Predictions of a model fitted to DFT for real and hypothetical materials (not calculations)

[ML-r2SCAN meta-GGA] amorphous Co64Nb9Fe27 (remark: a learned potential made the glass; the modulus is about 15% above a fully relaxed glass's): modulus of elasticity = 160 GPa
[ML-r2SCAN+rVV10 with HSE06 band edges] body-centered cubic Na (110) contact to rhombohedral MgPSe3 (0001) (remark: this method failed a lab check): electron Schottky barrier = 0.73 eV
[ML-r2SCAN meta-GGA] GdMgAl2 (space group Cmcm), (021) surface: r2SCAN-calculated fluorine adsorption energy ΔE_F = -2.48 eV
[ML-r2SCAN with HSE06 band edges] Si2Te5 (space group Pbcn), Te-site N (N_Te) (remark: further charges may be stable): acceptor ionization energy (0/−1) = 0.18 eV
[ML-r2SCAN meta-GGA] Mg3AsP (space group P63/m), neutral P-site vacancy (V_P), P-rich conditions: E_f = 3.90 eV
[ML-r2SCAN meta-GGA] BaLaZn5P3N2 (space group P63/mmc): clamped-ion permittivity ε∞ computed with the r2SCAN functional = 10.3
[ML-r2SCAN meta-GGA] amorphous SiO2/HfO2 gate stack with 3.6×10¹⁴ cations/cm² in its 50% Mo–50% W oxide dipole layer (remark: a learned potential made the glass; this method failed a lab check; the HfO2 is largely crystalline): change in threshold voltage = -0.217 V
[ML-r2SCAN+rVV10] ZnCN2 (space group I-42d): modulus of elasticity in shear = 18.9 GPa
[ML-r2SCAN meta-GGA] CuLa3N2 (space group P63/mmc), neutral N-site vacancy (V_N), N-rich conditions: E_f = 3.34 eV
[ML-r2SCAN+rVV10] bilayer PdO2 (remark: this method failed a lab check): W_sep = 0.384 J/m²
[ML-HSE06+SOC] InAs0.4375P0.5625/In0.5625Al0.4375P on In0.125Ga0.875As(001) (remark: this method failed a lab check): VBM of the first layer relative to the second layer = 0.67 eV
[ML-r2SCAN+rVV10 with HSE06 band edges] OSe (space group P1), Se-site As (As_Se), growth conditions most conducive to defect formation (remark: further charges may be stable): formation energy for EF in the middle of the band gap = 1.02 eV
[ML-r2SCAN meta-GGA] FeWSi metallic glass (atomic ratio Fe:W:Si = 66:21:13) (remark: a learned potential made the glass): formation energy relative to the pure elements = 0.15 eV atom⁻¹
[ML-r2SCAN meta-GGA] NdPdP2(111) surface (space group Fm-3m): electron work function = 4.08 eV
[ML-RPBE] V6Si7As5(132) surface (space group Cmm2): H adsorption energy (RPBE) = -0.25 eV
[ML-HSE06 hybrid DFT] BaScAuS3 (space group Cmcm): predicted energy band gap = 2.00 eV